{"formula": "Fr₂NaVCl₆", "sg": "Fm-3m, #225", "xc": "ML-r²SCAN+U+rVV10", "Debye temperature from the mean lattice vibrational frequency [K]": 269}
{"formula": "Sr2InGa", "sg": "P4/mmm", "xc": "ML-r2SCAN meta-GGA", "single-crystal elastic constant C44 [GPa]": 31.9}
{"formula": "Zn₄Ni₂Ga₃", "sg": "C2/m, #12", "xc": "ML-r2SCAN meta-GGA", "localized surface plasmon resonance quality factor −ε1/ε2 at 633 nm": 0.19}
{"formula": "CsMoTcO7", "sg": "Pma2", "xc": "ML-r²SCAN+U", "single-crystal elastic constant C33 [GPa]": 42}
{"formula": "Y₆IO₁₂", "sg": "R-3, #148", "case": "neutral O vacancy, O-rich", "xc": "ML-r2SCAN meta-GGA", "formation energy without structural relaxation [eV]": 3.77}
{"formula": "ZnNiRuO₄", "sg": "Imma, #74", "xc": "ML-r²SCAN+U", "energy offset of the next same-spin conduction band [eV]": 0.06}
{"formula": "WCr", "sg": "Pm-3m", "xc": "ML-r2SCAN meta-GGA", "spin polarisation P(EF) [%]": -13}
{"formula": "Hf₃RhTl₈", "sg": "R3m, #160", "xc": "ML-r2SCAN meta-GGA", "bandwidth of hyperbolic dispersion [eV]": 0.000}
{"formula": "CuNi2Te3", "sg": "P-3m1", "xc": "ML-r2SCAN meta-GGA", "σ_abs/V for a small spherical nanoparticle in water at λ = 700–1350 nm [μm²/μm³]": 4.02}
{"formula": "Sn₂BaF₆", "sg": "Cmce, #64", "xc": "ML-r2SCAN meta-GGA", "effective hole mass for density of states calculations [m_0]": 4.5}
{"formula": "Rb₂MoI₅F", "sg": "Fmm2, #42", "xc": "ML-r²SCAN+U+rVV10 shifted to the HSE06 gap", "estimated absorption onset energy minus bandgap [eV]": 0.282}
{"formula": "Ca₂Sb", "sg": "I4/mmm, #139", "xc": "ML-r²SCAN+rVV10", "ρλ along the worst axis [×10⁻¹⁶ Ω m²]": 429}
{"formula": "NiLaTe2", "sg": "P4/mmm", "xc": "ML-r²SCAN+rVV10", "bulk modulus (K) [GPa]": 68}
{"formula": "SnCl₂ (stannous chloride)", "sg": "Pnma, #62", "xc": "ML-r²SCAN+rVV10 shifted to the HSE06 gap", "refractive index at 589 nm": 2.30}
{"formula": "Y₂Zn₅GaAg", "sg": "P-1, #2", "xc": "ML-r2SCAN meta-GGA", "bulk modulus (K) [GPa]": 82}
{"formula": "Fe3(PO4)2", "sg": "P21/c", "xc": "ML-r²SCAN+U", "centroid of the phonon DOS [1/cm]": 459}
{"formula": "BaCu₂O₃", "sg": "C2, #5", "xc": "ML-r2SCAN meta-GGA", "electron effective mass including polaronic renormalisation [m_0]": 6.5}
{"formula": "KLa₆Te₈", "sg": "Fm-3m, #225", "xc": "ML-r²SCAN+rVV10", "volume [Å3/atom]": 37.3}
{"formula": "Sr4CaYCu4Rh2O14", "sg": "C2", "xc": "ML-r2SCAN meta-GGA", "single-crystal elastic constant C66 [GPa]": 56.8}
{"formula": "Pr₃YAl₂O₈", "sg": "P2/c, #13", "xc": "ML-r²SCAN shifted to the HSE06 gap", "theoretical maximum power conversion efficiency of a 0.5 μm thick solar cell from direct absorption [%]": 16.1}
{"formula": "PtU₂O₈", "sg": "P-3m1, #164", "xc": "ML-r²SCAN+rVV10 and r²SCAN", "absolute infrared intensity of the most intense band [km/mol]": 6459}
{"formula": "PdGeZnSn", "sg": "P1", "xc": "ML-r2SCAN meta-GGA", "DOS(EF) [per eV per atom]": 0.283}
{"formula": "melt-quenched amorphous Si-B-Y-O-N (cation ratio Si:B:Y = 55:23:22, N/(N+O) = 0.5)", "xc": "ML-r²SCAN+rVV10", "remark": "a learned potential made the glass", "mean bond length [Å]": 1.873}
{"formula": "Rb₃LaBi₂O₆", "sg": "P1, #1", "xc": "ML-r²SCAN+rVV10", "energy offset between the first and second valence bands [eV]": 0.203}